Rough figures, taken from calculations and perturbed at random

According to approximate HSE06, Ti substituting for Al in the first coordination shell of substitutional Ca on the Al site in alpha-Al2O3 [R-3c] has an energy of the +2/+1 transition above the valence band top of -0.43 eV.
At the approximate HSE06 level, the O_i-O_i pair in alpha-quartz SiO2 (remark: O_i–O_i(-3) is lower with its parts further apart; O_i–O_i(-3) may not be converged) shows a -2/-3 level, VBM-referenced of 7.49 eV.
At the approximate HSE06 level, a complex of N at a site normally held by O and a single Sr atom replacing La at nearest-neighbour separation in rhombohedral LaAlO3 [R-3c] (remark: the host may rearrange around N_O–Sr_La(+1)) shows a ε(+2/+1) above the valence band maximum of 1.37 eV.
According to approximate HSE06, the La_Hf substitutional defect in the first coordination shell of substitutional C on the O site in baddeleyite-type HfO2 has a ε(0/-1) referenced to the valence band edge of 3.22 eV.
At the approximate HSE06 level, a nearest-neighbor pair of lanthanum on the zirconium site and carbon on the oxygen site in Hf0.5Zr0.5O2 in hafnia's polar orthorhombic form, with Hf and Zr in alternate (001) planes (remark: the host may rearrange around C_O–La_Zr(+5); C_O–La_Zr(+5) may not be converged; the host may rearrange around C_O–La_Zr(+3)) shows a thermodynamic +5/+3 level above the valence band of 2.49 eV.
According to approximate HSE06, Hf on Al's site next to Zr on Al's site in wurtzite AlN has a transition level above valence band (+1/0) of 4.65 eV.